Machine-learning estimates, not calculations

ML-r2SCAN+rVV10 run on LuMg(110)/CaF₂(110) interface (remark: this method failed a lab check: work of separation) finished: interfacial work of separation = 1.16 J m⁻²
ML-r2SCAN+rVV10 run on P6222 NbGe2(10-10) on P4/mbm RbAlF4(001) (remark: this method failed a lab check: work of separation) finished: interfacial work of separation = 0.19 J m⁻²